Estimated by a model fitted to DFT

compound  space group  case  theory  result
HfO2  Pca21  N on O's site next to Sc on Hf's site  ML-estimated HSE  binding energy Eb for N_O^5+ + Sc_Hf^1- -> (N_O–Sc_Hf)^4+ (isolated defects minus complex) 1.57 eV
4H-silicon carbide  -  aluminum–manganese complex (Al_Si–Mn_i)  ML-estimated HSE  binding energy Eb for EF at midgap (isolated defects minus complex) 0.99 eV